Surrogate-model predictions

{"formula": "film of tetragonal Ta5Si3(110) on tetragonal Mo5Si3(110)", "xc": "ML-estimated r2SCAN+rVV10", "interfacial work of separation [J m-2]": 5.7}
{"formula": "film of cubic YAg(110) on trigonal Nd2O2Se(0001)", "xc": "ML-estimated r2SCAN+rVV10", "remark": "this method failed a lab check: work of separation", "interfacial work of separation [J m-2]": 1.4}
{"formula": "film of monoclinic NbAs2(001) on tetragonal IrO2(110)", "xc": "ML-estimated r2SCAN+rVV10", "interfacial work of separation [J m-2]": 3.6}
{"formula": "film of tetragonal Mo5Ge3(100) on cubic Rh(111)", "xc": "ML-estimated r2SCAN+rVV10", "interfacial work of separation [J m-2]": 3.4}
{"formula": "Im-3m Ra(100) on Pnma GeSe(001)", "xc": "ML-estimated r2SCAN+rVV10", "remark": "this method failed a lab check: work of separation", "interfacial work of separation [J m-2]": 1.5}
{"formula": "film of orthorhombic Ir3Si4(100) on orthorhombic InVO4(011)", "xc": "ML-estimated r2SCAN+rVV10", "remark": "this method failed a lab check: work of separation", "interfacial work of separation [J m-2]": 2.3}
{"formula": "Pbcn Mo2C(010) on Pm-3m PdCu3(111)", "xc": "ML-estimated r2SCAN+rVV10", "interfacial work of separation [J m-2]": 3.8}
{"formula": "film of cubic Ir(100) on orthorhombic Cu3Sn(001)", "xc": "ML-estimated r2SCAN+rVV10", "interfacial work of separation [J m-2]": 4}
{"formula": "film of tetragonal AgAlS2(101) on tetragonal LaSF(001)", "xc": "ML-estimated r2SCAN+rVV10", "interfacial work of separation [J m-2]": 0.6}
{"formula": "film of tetragonal Hf3Si2(110) on monoclinic MgWO4(110)", "xc": "ML-estimated r2SCAN+rVV10", "remark": "this method failed a lab check: work of separation", "interfacial work of separation [J m-2]": 2.7}
{"formula": "RuAl(110) on top of molybdenum disilicide-structured MoSi2(101)", "xc": "ML-estimated r2SCAN+rVV10", "remark": "this method has passed no lab check, and failed one on pairs that react", "interfacial work of separation [J m-2]": 4}
{"formula": "film of cubic BaF2(110) on trigonal CuScS2(11-20)", "xc": "ML-estimated r2SCAN+rVV10", "interfacial work of separation [J m-2]": 0.9}